Estimated by a model fitted to DFT

Task: estimate the estimated HSE06 result for a single In atom replacing Zr as a nearest neighbour of the Mg-on-Zr substitution in monoclinic ZrO2 (remark: shallow levels aren't counted).
Answer: -1/-3 charge-state transition energy above the VBM 1.73 eV

Q: What does surrogate HSE06 give for the nearest-neighbour configuration of Ti on the Hf sublattice and the Cu_i defect in HfO2 in Pca21 (remark: shallow levels aren't counted)?
A: The +1/0 transition level relative to the CBM (downward) is 2.65 eV.

Task: estimate the ML-HSE06 result for a C atom at an interstitial site beside a Ti atom occupying a Si site in 4H-SiC (remark: shallow levels aren't counted).
Answer: ε(+2/+1) − E_V 0.94 eV

Task: estimate the ML-predicted HSE06 result for a missing Ga atom beside Hf in place of one Ga atom in wurtzite GaN in P63mc.
Answer: binding energy (positive if they attract) (Hf_Ga(+1) + v_Ga(0) → Hf_Ga–v_Ga(+1)) 0.41 eV